# Predictions of a model fitted to DFT (not first-principles results)

crystalline TaPbN<sub>2</sub> on top of amorphous SiO<sub>2</sub> by ML-r2SCAN meta-GGA (remark: a learned potential made the glass) => work per unit area to separate the interface without relaxation 0.38 J/m^2
I41/a CaWO4(001) on P42/mnm TiO2(100) by ML-r2SCAN+rVV10 (remark: this method failed a lab check) => interfacial work of separation 0.93 J/m^2
AgZr<sub>6</sub>N<sub>4</sub> (space group R-3m), point defect V<sub>N</sub><sup>0</sup>, N-rich by ML-r2SCAN meta-GGA => defect formation enthalpy ΔH<sub>f</sub> 3.75 eV
amorphous Si72Ba24Zr4 oxide by ML-r2SCAN meta-GGA (remark: a learned potential made the glass) => ε(0) 7.37
amorphous 49ZnO–27WO<sub>3</sub>–24GeO<sub>2</sub> (mol%) by ML-r2SCAN+rVV10 (remark: a learned potential made the glass) => density (d) 5.56 g/cm³
amorphous SiO<sub>2</sub>/HfO<sub>2</sub> stack with an oxide layer whose cations are 50% lithium and 50% thulium by ML-r2SCAN meta-GGA (remark: a learned potential made the glass; this method failed a lab check; the HfO2 is largely crystalline) => ΔV<sub>th</sub> -0.640 V
CaPt<sub>2</sub>(101) surface (space group Imma) by ML-r2SCAN meta-GGA => WF 3.11 eV
LaZn<sub>5</sub>/GaN(0001) stack by ML-r2SCAN meta-GGA => interfacial energy per unit area (γ<sub>int</sub>) 1.12 J/m^2
C<sub>5</sub>H<sub>5</sub>BrN<sub>2</sub> (space group P2<sub>1</sub>/c) by ML-r2SCAN meta-GGA => predicted bandgap energy 3.39 eV
La<sub>12</sub>Cu<sub>6</sub>Bi (space group Im-3) by ML-r2SCAN meta-GGA => K<sub>0</sub> 36.8 GPa
amorphous Si<sub>10</sub>Sb<sub>6</sub>Te<sub>51</sub>Se<sub>33</sub> by ML-HSE06 hybrid DFT (remark: a learned potential made the glass) => predicted band gap E<sub>g</sub> excluding band-tail states 1.53 eV
KLa(SO<sub>4</sub>)<sub>2</sub>·H<sub>2</sub>O (space group P3<sub>2</sub>21) by ML-HSE06 hybrid DFT => electronic contribution to the dielectric constant 2.45
CaPbCu<sub>2</sub>SnTe<sub>4</sub> (space group P1) by ML-r2SCAN and r2SCAN+rVV10 => ε(0) 58.7
Rb<sub>2</sub>CdF<sub>4</sub>(100) surface (space group I4/mmm), from the bulk band edges by ML-r2SCAN meta-GGA => IP 6.27 eV
potassium silicofluoride (space group P6<sub>3</sub>mc), point defect V<sub>K</sub>, at the chemical potential limit most favorable to the defect by ML-r2SCAN with HSE06 band edges (remark: further charges may be stable) => formation energy (E<sub>F</sub> = E<sub>g</sub>/2) -1.38 eV
Ba7SrMo8F64 (space group Iba2) by ML-r2SCAN+U+rVV10 => CBM effective mass 29 m₀
Zn<sub>0.625</sub>Cd<sub>0.375</sub>S<sub>0.9375</sub>Te<sub>0.0625</sub>/In<sub>0.3125</sub>Al<sub>0.125</sub>Ga<sub>0.5625</sub>As<sub>0.625</sub>P<sub>0.375</sub> heterojunction grown on MgS<sub>0.5</sub>Se<sub>0.375</sub>Te<sub>0.125</sub>(001) by ML-HSE06 + SOC (remark: this method failed a lab check) => barrier height for holes going from Zn<sub>0.625</sub>Cd<sub>0.375</sub>S<sub>0.9375</sub>Te<sub>0.0625</sub> to In<sub>0.3125</sub>Al<sub>0.125</sub>Ga<sub>0.5625</sub>As<sub>0.625</sub>P<sub>0.375</sub> -0.85 eV
KIrMgGeAs(001) surface (space group Imm2) by an ML model of the study of adsorption in HSE06 (starting from r2SCAN's structures) => DFT-HSE06 adsorption energy of atomic fluorine -1.06 eV
La<sub>6</sub>MoO<sub>12</sub> (space group R-3), point defect Cl<sub>O</sub> by ML-r2SCAN with HSE06 band edges (remark: further charges may be stable) => (0/+) defect level above the top of the valence band 2.84 eV
fcc gadolinium metal, dilute solid solution of iridium by ML-r2SCAN meta-GGA => solution energy E<sub>sol</sub> (elemental solute reference) -0.98 eV
HgIn2GeBr4 (space group C2/m) by ML-r2SCAN+rVV10 => CBM effective mass 0.33 m₀
FeBi<sub>3</sub>Rh<sub>4</sub>S<sub>12</sub>(110) surface (space group P1) by ML-r2SCAN meta-GGA => IP 5.19 eV
Co<sub>2</sub>Au (space group Fmmm) by ML-r2SCAN meta-GGA => plasma energy 6.27 eV
KAgMg<sub>2</sub>F<sub>6</sub> (space group Fm-3m) by ML-r2SCAN meta-GGA => hole effective mass 9.6 m₀